Estimates, from a fitted model

# ML-estimated volume per atom [Å³]; ML-estimated Debye temperature [K]; ML-estimated bulk modulus K [GPa]; ML-estimated shear modulus [GPa]; ML-estimated formation energy [eV/atom]
BiS2O10 | 14.8, 221, 19, 12.1, -0.97
Li3ErP6O18 | 12.1, 475, 54, 33.4, -2.71
HfZrSe | 20, 304, 120, 66, -1.07
RbC6H8BrO4 | 11.5, 258, 14, 7.3, -0.62
InLuNi2 | 16.3, 280, 110, 49.0, -0.46
GaSi2 | 18.5, 420, 78, 44.2, 0.00
Ag2Cd2Te3O12 | 13.5, 295, 100, 32.4, -1.08
CdH4Ge4O2Cl2 | 17.2, 214, 21, 11.2, -0.71
NaLiZrF6 (Pna21) | 12.5, 397, 42, 26.7, -3.65
Sr3CeRu2O9 | 13.5, 381, 140, 48.7, -2.54
F7FeMgSr | 13.3, 406, 62, 31.4, -3.44
Ba5Dy2IrAl2O13 | 15.2, 362, 120, 56, -3.12
TaCrMoO7 | 14.5, 376, 80, 41.8, -2.44
K3ZnBr5 | 33, 150, 13, 7.1, -1.79
La9Bi16Cl3 | 31, 166, 62, 22.1, -1.13
PrPdGe (Pnma) | 21, 256, 100, 39.3, -0.99
Cu3TeS3F | 18.5, 241, 58, 19.3, -0.46
KEuCl4 (P-6) | 27, 187, 24, 9.9, -2.42
EuMnN3 (Pnma) | 12.0, 425, 140, 75, -0.68
Ce3SiBr3 | 31, 194, 37, 20.0, -1.66
Na2Ba(ZrS3)2 | 25, 260, 38, 21.7, -1.84
K6Be4Zr6O19 | 13.6, 497, 100, 56, -3.18
PrV4HSeO15 | 13.6, 350, 61, 24.7, -2.22
H4SnI3N | 23, 138, 11, 5.8, -0.39